README: all listed values are machine-learned estimates of what the stated method would give and should not be cited as calculations or measurements. Some random noise has been added.

Modelling the nearest-neighbour pair of interstitial Au and one Mo atom in place of a host Si atom in Si with ML-predicted HSE06, one finds that the neutral complex binding energy is 3.0 eV.
The sequential binding energy (energy with which the preformed neutral cluster holds one further neutral interstitial) for the defect in Ge made by adding one Li atom in an interstitial position to a vacancy with four Al on neighbouring lattice sites, according to ML-predicted HSE06, is 1.19 eV.
With ML-predicted HSE06, the overall cluster binding energy (all species neutral, positive when more stable than the fully separated parts) for a single PZn3V defect in Si (Fd-3m) is about 7.1 eV.
Checked the ML-predicted HSE06 pairing energy (isolated neutral defects minus neutral pair, positive if bound) for Ru at a site normally held by Ge adjacent to Br occupying one Ge site in SiGe, ordered as zinc blende (the real alloy is random) and got 1.6 eV.
For reference, the ML-predicted HSE06 neutral complex binding energy for an interstitial Sc atom next to a substitutional Ag atom in Si is 2.4 eV.
When a monovacancy with four Zn substituted in its first shell in silicon after capturing a single C interstitial is treated with ML-predicted HSE06, the capture energy (drop in energy on adding one neutral interstitial to the neutral cluster) is about 3.6 eV.
The ML-predicted HSE06 pair binding energy for a defect pair in SiGe with one Sc atom in an interstitial position next to one In atom in place of a host Ge atom (remark: all defects neutral) is 2.00 eV.
According to ML-predicted HSE06, the pair binding energy (energy of the isolated neutral defects minus that of the neutral pair) for the nearest-neighbour configuration of interstitial Mn and Li occupying one Si site in SiGe, ordered as zinc blende (the real alloy is random) equals 2.37 eV.
ML-predicted HSE06 overall cluster binding energy (all species neutral, positive when more stable than the fully separated parts) for a vacancy decorated with one Sn and three Al on adjacent substitutional sites in Ge (Fd-3m): 2.4 eV.
The entry for Be on the Ge sublattice next to Mn on a host lattice site in Ge (remark: all defects neutral) records the ML-predicted HSE06 pairwise binding energy as about 0.38 eV.
In the case of substitutional Fe on the Ge site as a nearest neighbour of the Zn_i defect in Ge (Fd-3m), the pairing energy (isolated neutral defects minus neutral pair, positive if bound) from ML-predicted HSE06 is about 2.25 eV.
We report the ML-predicted HSE06 defect binding energy (pair and separate parts all uncharged, positive means bound) for substitutional Cd on the Ge site adjacent to Ru on the Ge sublattice in Ge as about 0.5 eV.
ML-predicted HSE06 predicts the complex binding energy (sum of the two neutral formation energies minus that of the neutral pair) for SiGe, ordered as zinc blende (the real alloy is random) with one Sc atom in an interstitial position sitting right next to Pt at an interstitial site to be 1.3 eV.
The entry for one Fe atom in an interstitial position and substitutional Ni on the Si site in adjacent positions in the SiGe, ordered as zinc blende (the real alloy is random) lattice records the ML-predicted HSE06 binding energy (neutral pair relative to its separate neutral parts, positive if bound) as 1.6 eV.
With the ML-predicted HSE06 functional, the binding energy for the nearest-neighbour pair of Ni substituting for Ge and an interstitial Au atom in SiGe, ordered as zinc blende (the real alloy is random) (remark: all defects neutral) works out to 2.2 eV.
